# Neural-network predictions for real and hypothetical materials

With ML-r2SCAN+rVV10, we obtain for monolayer SnO on Ti3C2Cl2 a unrelaxed work of separation of 0.2 J/m². With ML-r2SCAN, we obtain for tetragonal Ca₃SiO (I4₁/a, No. 88) a hole mass of 0.4 m_e. With ML-r2SCAN+rVV10, we obtain for Cs2RuCl6 (C2/m) a hole mass of 9 m_e. With ML-r2SCAN, we obtain for Hf4RhZn3 (P4/mmm) a predicted band gap of 0.0 eV. With ML-r2SCAN, we obtain for tetragonal Ca₅CuGa₄ (P4/mmm, No. 123) a shear modulus of 26 GPa. Calculations on the (100) surface of FeCo (Fm-3m) with ML-r2SCAN yield a surface energy of 2.8 J/m². Calculations on monolayer HfS2 on RuAl(110) with ML-r2SCAN+rVV10 yield a unrelaxed work of separation of 1.6 J/m². Calculations on the interface of KTa₀.₂₅Sb₀.₇₅O₃ with LaAl₀.₅Sc₀.₅O₃ on a (001) KTaO₃ substrate with an ML model of a dielectric-dependent hybrid+SOC (remark: this method failed a lab check) yield an electron barrier from the first layer into the second of 3.9 eV. Calculations on BaNi3Si2 (P63/mmc) with ML-r2SCAN yield a shear modulus of 40 GPa. With ML-RPBE, we obtain for the (301) surface of Cu2HgSiSe2S2 (Fmm2) an adsorption energy of H by RPBE of 0.1 eV. Calculations on monoclinic SrY₃TiN₅ (P2₁/m, No. 11) with ML-r2SCAN yield a predicted band gap of 1.1 eV. With ML-r2SCAN, we obtain for triclinic GaMoO₂ (P1̄, No. 2) a mean linear thermal expansion at 300 K of 7 ppm/K. Calculations on Ge₂₃P₃₆Se₄₁ glass with ML-r2SCAN+rVV10 (remark: a learned potential made the glass) yield a Young's modulus of 23 GPa. With ML-G0W0 with spin-orbit coupling, we obtain for orthorhombic PbGeSe₂ (Pmc2₁, No. 26) a predicted band gap of 1.1 eV. Calculations on the (112) surface of Lu3Pd4 (I4/mmm) with ML-r2SCAN+rVV10 yield a surface energy of 1.7 J/m². Calculations on Pnnm NiSb2(101) on Pnnm PtO2(110) with ML-r2SCAN+rVV10 (remark: this method failed a lab check) yield a work of separation of 2.1 J/m².